Values estimated by a neural network for known or invented materials (not simulated directly).

We ran ML-r²SCAN+rVV10 on amorphous La40Si39Hf11Ti10 oxide (remark: a learned potential made the glass) and found that its Young modulus is 83 GPa.
When a-Si–Al–Na–O (17.5 at.% Si, 15.5 at.% Al, 5.8 at.% Na and 61.2 at.% O) is calculated with ML-r²SCAN+rVV10 (remark: a learned potential made the glass), the Young modulus is 77 GPa.
When a-GeSiSbSe (atomic ratio Ge:Si:Sb:Se = 15:22:27:36) is calculated with ML-r²SCAN+rVV10 (remark: a learned potential made the glass), the Young modulus is 29 GPa.
When amorphous Hf70Sc30 oxynitride with 18% N is calculated with ML-r²SCAN+rVV10 (remark: a learned potential made the glass), the Young modulus is 152 GPa.
We ran ML-r²SCAN+rVV10 on amorphous La54Ta26Nb20 oxide (remark: a learned potential made the glass) and found that its Young modulus is 82 GPa.
We ran ML-r²SCAN+rVV10 on a-Al–La–O–N (26.2 at.% Al, 15.4 at.% La, 50.2 at.% O and 8.2 at.% N) (remark: a learned potential made the glass) and found that its Young modulus is 107 GPa.
We ran ML-r²SCAN+rVV10 on amorphous Cu87La13 oxide (remark: a learned potential made the glass) and found that its Young modulus is 74 GPa.
We ran ML-r²SCAN+rVV10 on a-HfGaTeSe (atomic ratio Hf:Ga:Te:Se = 50:2:20:28) (remark: a learned potential made the glass) and found that its Young modulus is 69 GPa.
We ran ML-r²SCAN+rVV10 on a-NbAsSbS (atomic ratio Nb:As:Sb:S = 22:13:43:22) (remark: a learned potential made the glass) and found that its Young modulus is 46 GPa.
We ran ML-r²SCAN+rVV10 on a-La–Ta–Hf–O–N (30.8 at.% La, 5.7 at.% Ta, 1.5 at.% Hf, 58.9 at.% O and 3.1 at.% N) (remark: a learned potential made the glass) and found that its Young modulus is 83 GPa.
When amorphous Fe43B43Cu14 is calculated with ML-r2SCAN meta-GGA (remark: a learned potential made the glass; the modulus is about 15% above a fully relaxed glass's), the Young modulus is 203 GPa.
We ran ML-r²SCAN+rVV10 on a-Si–B–O–N (23.4 at.% Si, 14.4 at.% B, 49.8 at.% O and 12.4 at.% N) (remark: a learned potential made the glass) and found that its Young modulus is 69 GPa.
We ran ML-r2SCAN meta-GGA on ZrHfBC amorphous alloy (atomic ratio Zr:Hf:B:C = 63:22:4:11) (remark: a learned potential made the glass; the modulus is about 15% above a fully relaxed glass's) and found that its Young modulus is 86 GPa.
We ran ML-r²SCAN+rVV10 on a-Al–Nb–O (23.7 at.% Al, 11.7 at.% Nb and 64.7 at.% O) (remark: a learned potential made the glass) and found that its Young modulus is 127 GPa.
We ran ML-r²SCAN+rVV10 on a-Y30.4Zr7Mg1.6O61.1 (remark: a learned potential made the glass) and found that its Young modulus is 118 GPa.
When amorphous Zr47P40Zn13 oxide is calculated with ML-r²SCAN+rVV10 (remark: a learned potential made the glass), the Young modulus is 84 GPa.
When a-SiC:H (10 at.% Si, 55 at.% C and 35 at.% H, ρ = 2.470 g/cm³) is calculated with ML-r²SCAN+rVV10 (remark: a learned potential made the glass), the Young modulus is 247 GPa.
We ran ML-r²SCAN+rVV10 on a-Ti–Nb–Bi–O (16.5 at.% Ti, 11 at.% Nb, 4.8 at.% Bi and 67.7 at.% O) (remark: a learned potential made the glass) and found that its Young modulus is 91 GPa.
We ran ML-r2SCAN meta-GGA on FeGaB amorphous alloy (atomic ratio Fe:Ga:B = 62:4:34) (remark: a learned potential made the glass; the modulus is about 15% above a fully relaxed glass's) and found that its Young modulus is 206 GPa.
When a-Nb–Ga–Sc–O (18.6 at.% Nb, 10.4 at.% Ga, 3.6 at.% Sc and 67.4 at.% O) is calculated with ML-r²SCAN+rVV10 (remark: a learned potential made the glass), the Young modulus is 81 GPa.
We ran ML-r²SCAN+rVV10 on a-SiN0.075 (ρ = 2.312 g/cm³) (remark: a learned potential made the glass) and found that its Young modulus is 119 GPa.
When a-SbTeS (atomic ratio Sb:Te:S = 62:14:24) is calculated with ML-r²SCAN+rVV10 (remark: a learned potential made the glass), the Young modulus is 25 GPa.
We ran ML-r²SCAN+rVV10 on a-AsSbSe (atomic ratio As:Sb:Se = 38:9:53) (remark: a learned potential made the glass) and found that its Young modulus is 16 GPa.
We ran ML-r²SCAN+rVV10 on a-Si–Ti–O–N (24.8 at.% Si, 13.3 at.% Ti, 33.4 at.% O and 28.5 at.% N) (remark: a learned potential made the glass) and found that its Young modulus is 141 GPa.
We ran ML-r²SCAN+rVV10 on amorphous Zr58H26O16 at 1.844 g/cm³ (remark: a learned potential made the glass) and found that its Young modulus is 95 GPa.
When amorphous Si62Mg17Y11Al10 oxynitride with 71% N is calculated with ML-r²SCAN+rVV10 (remark: a learned potential made the glass), the Young modulus is 179 GPa.
We ran ML-r²SCAN+rVV10 on a-Si–In–Zr–O (15.7 at.% Si, 14.7 at.% In, 5.4 at.% Zr and 64.2 at.% O) (remark: a learned potential made the glass) and found that its Young modulus is 89 GPa.
We ran ML-r²SCAN+rVV10 on a-Si–Y–B–O–N (33.6 at.% Si, 5.3 at.% Y, 2 at.% B, 20.7 at.% O and 38.4 at.% N) (remark: a learned potential made the glass) and found that its Young modulus is 167 GPa.
When a-B–Si–Hf–O (25.1 at.% B, 7.1 at.% Si, 5.3 at.% Hf and 62.5 at.% O) is calculated with ML-r²SCAN+rVV10 (remark: a learned potential made the glass), the Young modulus is 44 GPa.
We ran ML-r²SCAN+rVV10 on amorphous Si77Al23 oxynitride with 82% N (remark: a learned potential made the glass) and found that its Young modulus is 228 GPa.
When amorphous Ge34Nb7Se33Te26 is calculated with ML-r²SCAN+rVV10 (remark: a learned potential made the glass), the Young modulus is 24 GPa.
We ran ML-r²SCAN+rVV10 on a-GaSbTe (atomic ratio Ga:Sb:Te = 11:32:57) (remark: a learned potential made the glass) and found that its Young modulus is 22 GPa.